Crystal; Symmetry; Functional; Average phonon frequency [cm-1]
CrFeSr2O5; P63/mmc; ML-r2SCAN+U; 316
TiZr2Sr4O8Se2; Pc; ML-DFT-r2SCAN; 274
FeY3O; Pm-3m; ML-r2SCAN+rVV10; 177
In3NiTe4S2; P-3m1; ML-r2SCAN+rVV10; 130
Ca3SiBr2; Immm; ML-DFT-r2SCAN; 149
Sr2SiZr2Se2; P21/m; ML-r2SCAN+rVV10; 157
Hf2N2S; P63/mmc; ML-DFT-r2SCAN; 338
Ag2SiS3; P4/mbm; ML-DFT-r2SCAN; 211
In4SiWC; P213; ML-DFT-r2SCAN; 193
Pt2Pd2Ir2In10Sr; P3m1; ML-DFT-r2SCAN; 113
ruthenium dinitride; P42/mnm; ML-DFT-r2SCAN; 464
MgV4In7; I4/mcm; ML-DFT-r2SCAN; 141